Values estimated by a neural network for real and hypothetical materials

Task: estimate the ML-r²SCAN result for UW₂B₂ (space group I4/mmm).
Answer: longitudinal sound speed 5.14 km/s

Task: estimate the ML-r²SCAN result for CaPt₂Ge (space group Pmmn).
Answer: longitudinal sound speed 3.48 km/s

Task: estimate the ML-r²SCAN result for SrMoSi2 (space group P-3m1).
Answer: longitudinal sound speed 5.95 km/s

Q: What does ML-r²SCAN give for LaTiCo (space group P4/nmm)?
A: The longitudinal sound speed is 4.10 km/s.